# Neural-network predictions

When the point defect Ni_Se in SiSeS (P21/c) (growth conditions most conducive to defect formation) is calculated with ML-r²SCAN+rVV10 with HSE06 band edges (remark: further charges may be stable), the formation energy with Fermi level at valence band top (charge -1) is 4.1 eV.
We ran ML-r²SCAN+rVV10 with HSE06 band edges on the point defect Cl_O in tin(II) monofluorophosphate (P21/c) (growth conditions most conducive to defect formation) (remark: further charges may be stable) and found that its formation energy with Fermi level at valence band top (charge -1) is 4.8 eV.
We ran ML-r²SCAN+rVV10 with HSE06 band edges on the point defect Se_Sb in MgSb2Se4 (Pnma) (growth conditions most conducive to defect formation) (remark: further charges may be stable) and found that its formation energy with Fermi level at valence band top (charge -1) is 1.7 eV.
We ran ML-r²SCAN+rVV10 with HSE06 band edges on P vacancy in Sr4GeP4 (P42/nmc) (in the growth that favours it most) (remark: further charges may be stable) and found that its formation energy with Fermi level at valence band top (charge -1) is 2.4 eV.